- crystalline Sc/a-ZrO$_2$ gate stack: ML-r²SCAN (remark: a learned potential made the glass; this method failed a lab check) effective work function 3.5 eV
- orthorhombic WP$_2$(010) with a cubic Ti$_2$C(100) overlayer: ML-r2SCAN+rVV10 (remark: this method failed a lab check) ideal work of separation (W$_{sep}$) 2.8 J/m^2
- C$_{10}$H$_{18}$OS$_4$ (#4), point defect $\mathrm{N_{O}}$: an ML model of the study of a defect (r2SCAN, against HSE06's band edges) (remark: further charges may be stable) defect formation energy at mid-gap under the most favorable growth conditions 1.6 eV
- BeCdGe$_2$As$_4$ (#121): ML-r²SCAN (remark: without LO-TO splitting) highest-frequency Γ mode without LO–TO splitting 488 cm⁻¹
- Co$_2$Cu$_4$SiMo (#87): ML-r²SCAN resistivity ρ at 300 K 29 μΩ-cm
- Y$_2$Ru$_5$SnSi$_2$(201) (#127): ML-r²SCAN surface energy σ 2.0 J/m^2
- trigonal SiO$_2$(01$\bar{1}$1) on top of trigonal La$_2$O$_3$(0001): ML-r2SCAN+rVV10 with HSE06 band edges valence band lineup (SiO$_2$ measured from La$_2$O$_3$) -1.7 eV
- Cr(110) on LaScO3(100) (orthorhombic perovskite structure): ML-r2SCAN+rVV10 (remark: this method failed a lab check) separation work 2.1 J/m^2
- crystalline HfReN$_2$/a-ZrO$_2$ gate stack, with 2 interfacial O atoms per nm²: ML-r²SCAN (remark: a learned potential made the glass; this method failed a lab check) effective work function 3.9 eV
- LaPt2 on BeTe(110): ML-r²SCAN interfacial energy -0.1 J/m^2
- Cd$_3$MnS$_4$ (#121), point defect $\mathrm{V_{Mn}}^{0}$, under manganese-rich conditions: ML-r2SCAN+rVV10 formation energy 4.6 eV
- amorphous Si72Sc17Ti11 oxide: an ML model of a learned potential mass per unit volume 2.4 g cm⁻³
- Sr$_3$Sc$_2$GeRh$_6$Se$_{16}$ (#160), Se vacancy diffusion, ion charge: -2, path: the easiest: ML-HSE06 on a learned potential's paths migration barrier 1.1 eV
- 44ZrO$_2$·39TiO$_2$·17BaO glass: ML-r2SCAN+rVV10 (remark: a learned potential made the glass) density (d) 4.9 g cm⁻³
- LaMnFeO$_6$ (#149): ML-r2SCAN+U (remark: without LO-TO splitting) highest-frequency Γ mode without LO–TO splitting 698 cm⁻¹
- Ac5Sb4F3 (P-1): ML-r2SCANh (remark: without LO-TO splitting) highest-frequency Γ mode without LO–TO splitting 235 cm⁻¹